Estimates from a network trained on simulations for known or invented materials (not simulated directly).

Compound  Symmetry  Method  Modulus of rigidity [GPa]
As2O5  I-4, No. 82  ML-DFT (r2SCAN)  44.4